Predictions of a model fitted to DFT for known or invented materials

With ML-r2SCAN+rVV10, we obtain for Li4Al2SbSe2I3 (space group P-4m2) an energy of formation of -1.07 eV/atom.
With ML-r2SCAN+rVV10, we obtain for Zr₂Sb₂S₇ (space group P-6c2, no. 188) an energy of formation of -1.05 eV/atom.
Calculations on La₄Ce₂Co₂₀Sb₃Pt₉ (space group P6₃mc, no. 186) with ML-DFT-r2SCAN yield an energy of formation of -0.41 eV/atom.
With ML-r2SCAN+rVV10, we obtain for Al₂CoSe₄ (space group P2₁/c, no. 14) an energy of formation of -0.77 eV/atom.
With ML-DFT-r2SCAN, we obtain for CoMn₃Sc₂ (space group C2/m, no. 12) an energy of formation of -0.14 eV/atom.
With ML-DFT-r2SCAN, we obtain for ScTh₂NaTe (space group Immm, no. 71) an energy of formation of -0.45 eV/atom.
With ML-DFT-PBEsol, we obtain for Mo3C2H (space group P63/mmc) an energy of formation of -0.16 eV/atom.
Calculations on SrO₂H₂ (space group Pnma, no. 62) with ML-DFT-r2SCAN yield an energy of formation of -1.99 eV/atom.